ML estimates for possibly hypothetical materials.

[ML-r²SCAN] Fe3Ni on amorphous HfO2 (remark: a learned potential made the glass): work of separation with slabs frozen at the interface geometry = 2.16 J/m²
[ML-r²SCAN] largely disordered IrLu/a-HfO2 interface (remark: a learned potential made the glass): work of separation with slabs frozen at the interface geometry = 4.39 J/m²
[ML-r²SCAN] crystalline NbVC2 on amorphous ZrO2 (remark: a learned potential made the glass): work of separation with slabs frozen at the interface geometry = 1.51 J/m²
[ML-r²SCAN] largely disordered La/a-Al2O3 interface (remark: a learned potential made the glass): work of separation with slabs frozen at the interface geometry = 3.67 J/m²
[ML-r²SCAN] Ga/a-Al2O3 interface (remark: a learned potential made the glass): work of separation with slabs frozen at the interface geometry = 0.68 J/m²
[ML-r²SCAN] crystalline SrZn on amorphous HfSiO4 (remark: a learned potential made the glass): work of separation with slabs frozen at the interface geometry = 2.38 J/m²
[ML-r²SCAN] crystalline Ru3Fe/a-Al2O3 interface, with 4.5 O/nm² at the interface (remark: a learned potential made the glass): work of separation with slabs frozen at the interface geometry = 1.50 J/m²
[ML-r²SCAN] RuY on amorphous ZrO2 (remark: a learned potential made the glass): work of separation with slabs frozen at the interface geometry = 3.72 J/m²
[ML-r²SCAN] PbSi3 on amorphous HfSiO4 (remark: a learned potential made the glass): work of separation with slabs frozen at the interface geometry = 0.59 J/m²
[ML-r²SCAN] crystalline NbZrN2/a-Al2O3 interface (remark: a learned potential made the glass): work of separation with slabs frozen at the interface geometry = 1.16 J/m²
[ML-r²SCAN] Cr/a-HfSiO4 interface (remark: a learned potential made the glass): work of separation with slabs frozen at the interface geometry = 1.92 J/m²
[ML-r²SCAN] AuBe/a-ZrO2 interface, with 4.5 O/nm² at the interface (remark: a learned potential made the glass): work of separation with slabs frozen at the interface geometry = 4.27 J/m²